Machine-learned estimates follow: all values approximate what the named method would give, and none is a calculation or measurement. Some random noise has been added.

Entry for interstitial Fe attached to a dopant-vacancy complex of composition Se4V in Si (remark: all defects neutral): estimated HSE06 binding energy of the added interstitial = about 0.42 eV.
Modelling the dopant-decorated vacancy GeV in silicon after capturing a single Li interstitial with estimated HSE06, one finds that the incremental binding energy (separate cluster and interstitial minus the combined complex, all neutral) is 2.1 eV.
The estimated HSE06 functional places the binding energy (energy released when two neutral defects form a neutral pair) for a single Ca atom replacing Ge and the Mn-on-Ge substitution in adjacent positions in the germanium lattice at 1.42 eV.
Estimated neutral complex binding energy for a complex of the Br-on-Ge substitution and F at an interstitial site at nearest-neighbour separation in SiGe, ordered as zinc blende (the real alloy is random) (estimated HSE06): about 2.4 eV.
